ML estimates for possibly hypothetical materials (not first-principles results)

Ir in Mo at 800 K | ML-r²SCAN | intergranular segregation free energy: -1.25 eV
Mg dissolved in Pt at 550 K | ML-r²SCAN | intergranular segregation free energy: 0.02 eV